Task: estimate the ML-r²SCAN result for NaBH₄ (110) in P4₂/n.
Answer: ionization energy 7.37 eV

Task: estimate the ML-r²SCAN+rVV10 result for ScAsO₄ (101) in P2₁/m.
Answer: ionization energy 7.99 eV

Task: estimate the ML-r²SCAN result for the (401̄) surface plane of nickel molybdenum oxide Ni₂MoO₅ in C2/m.
Answer: ionization energy 6.31 eV

Q: What does ML-r²SCAN give for GaIn₃Mg₄SbP₃S₄ (112̄0) in R3m?
A: The ionization energy is 5.03 eV.

Task: estimate the ML-r²SCAN result for the (0001) surface plane of aluminum chromium oxide AlCrO₃ in R3̄.
Answer: ionization energy 5.04 eV

Q: What does ML-r²SCAN give for the (11-20) surface of AlOF in P-6m2?
A: The ionization energy is 8.36 eV.

Task: estimate the ML-r²SCAN+rVV10 result for the (210) surface of TiMn3CdSi3O3F12 in Pm.
Answer: ionization energy 4.57 eV

Q: What does ML-r²SCAN give for Cd₂Mg₈Tb₃Cs₃O₁₆ (0001) in P6₃/mmc (remark: 4f levels left out)?
A: The ionization energy is 1.95 eV.

Q: What does ML-r²SCAN give for the (210) surface plane of gadolinium magnesium hafnium oxide Gd₂MgHfO₆ in P2₁/c?
A: The ionization energy is 6.19 eV.

Q: What does ML-r²SCAN give for the (111) surface of CdRh2O4 in Fd-3m?
A: The ionization energy is 3.62 eV.

Q: What does ML-r²SCAN give for SiAs₂O₇ (100) in C2/c?
A: The ionization energy is 9.17 eV.

Task: estimate the ML-r²SCAN+rVV10 result for the (102) surface plane of magnesium manganese selenide MgMn₃Se₄ in I4̄2m.
Answer: ionization energy 5.92 eV

Task: estimate the ML-r²SCAN result for the (010) surface plane of manganese chromium fluoride MnCrF₅ in C2/c.
Answer: ionization energy 6.07 eV

Q: What does ML-r²SCAN give for the (0001) surface of Ag2Nb4O11 in R3c?
A: The ionization energy is 6.87 eV.

Q: What does ML-r²SCAN+U+rVV10 give for the (0001) surface plane of manganese osmium oxide Mn₄Os₂O₉ in P3̄c1?
A: The ionization energy is 4.04 eV.

Task: estimate the ML-r²SCAN+U result for Mg₃CuNi₄S₈O₃₂ (100) in P1̄.
Answer: ionization energy 7.92 eV

Q: What does ML-r²SCAN+D4 give for the (010) surface plane of barium germanide BaGe₂ in Pnma?
A: The ionization energy is 3.60 eV.

Task: estimate the ML-r²SCAN+rVV10 result for the (211) surface plane of rubidium manganese telluride Rb₂MnTe₂ in Ibam.
Answer: ionization energy 3.40 eV

Task: estimate the ML-r²SCAN result for the (201̄) surface plane of lithium calcium indium nitride LiCaInN₂ in C2/m.
Answer: ionization energy 3.45 eV

Q: What does ML-r²SCAN+U+rVV10 give for the (101̄) surface plane of lithium manganese oxide LiMnO₂ in Cc?
A: The ionization energy is 4.79 eV.

Q: What does ML-r²SCAN give for Y₂LiKHF₇ (011̄) in P1̄?
A: The ionization energy is 6.48 eV.

Q: What does ML-r²SCAN give for the (100) surface of BaIrAgS3 in C2/m?
A: The ionization energy is 3.91 eV.

Task: estimate the ML-r²SCAN+rVV10 result for the (100) surface of YZnInSe3 in Pnma.
Answer: ionization energy 5.06 eV

Task: estimate the ML-r²SCAN result for the (100) surface plane of beryllium gallium selenide BeGa₂Se₄ in I4̄.
Answer: ionization energy 5.99 eV